Estimates, from a fitted model

compound | ML-estimated volume per atom [Å³]
CeAu3Si0.35Al6.65 | 18.07
Hf<sub>0.5</sub>Zr<sub>0.5</sub>SiO<sub>4</sub> | 10.92
In<sub>4</sub>S<sub>3</sub> | 25.3
Li<sub>8</sub>In<sub>2</sub>O<sub>7</sub> | 9.92
Ag<sub>2</sub>CdH<sub>4</sub>(SO<sub>5</sub>)<sub>2</sub> (P2<sub>1</sub>/c) | 11.35
CuRh<sub>2</sub>F<sub>8</sub> | 11.82
ReAsSI8 | 38.0
VNaZr2F11 | 14.29
Nd9Ta3Sb2Cl9O22 | 15.88
YbAsPt | 19.51
Rb2AgAuCl6 | 28.6
K<sub>0.24</sub>Na<sub>2.76</sub>N | 23.5
CsPb<sub>4</sub>O<sub>4</sub>F | 22.2
B<sub>2</sub>MoC (Pbam) | 8.44
CuAsNaTe<sub>3</sub> | 27.8
KHIF<sub>7</sub> | 14.81